Machine-learning estimates, not calculations

| formula | space group | case | method | remark | result |
|---|---|---|---|---|---|
| silicon | - | substitutional platinum impurity neighboring cobalt at an interstitial site | estimated DFT-HSE06 | shallow levels aren't counted | (0/1+) thermodynamic transition level below the conduction band edge 0.66 eV |
| cubic BAs | F-43m | As on B's site next to La on B's site | surrogate DFT-HSE06 | shallow levels aren't counted | (0/1+) thermodynamic transition level above the valence band edge 1.24 eV |
| monoclinic HfO2 | P21/c | N on O's site next to interstitial N | ML-predicted DFT-HSE06 | shallow levels aren't counted | (2-/0) thermodynamic transition level above the valence band edge 3.35 eV |
| rutile (titanium dioxide) | - | chlorine incorporated on the oxygen sublattice neighboring lithium at an interstitial site | ML-estimated DFT-HSE06 | shallow levels aren't counted | (2+/4+) thermodynamic transition level below the conduction band edge 2.94 eV |
| monoclinic zirconia | - | gallium incorporated on the oxygen sublattice neighboring titanium incorporated on the zirconium sublattice | ML-predicted DFT-HSE06 | shallow levels aren't counted | (3+/5+) thermodynamic transition level above the valence band edge 2 eV |
| rutile germanium dioxide | - | arsenic hopping between interstitial positions, q = +5 | estimated DFT-r2SCAN | - | migration barrier 1.17 eV |
| corundum (alumina) | - | oxygen-on-aluminum antisite neighboring yttrium incorporated on the aluminum sublattice | estimated DFT-HSE06 | - | binding energy Eb (positive means attraction) for (O_Al-Y_Al)[4-] from O_Al[4-] + Y_Al[0] 1.39 eV |
| 3C-silicon carbide | - | boron incorporated on the silicon sublattice neighboring chlorine incorporated on the carbon sublattice | ML-DFT-HSE06 | - | binding energy Eb (positive means attraction) for neutral pair from neutral constituents 4.03 eV |